# Approximate values from a learned model for real and hypothetical materials

ML-r²SCAN run on orthorhombic Co1 Rh2 S2 (space group Ibam) finished: unscreened plasma frequency = 2.53 eV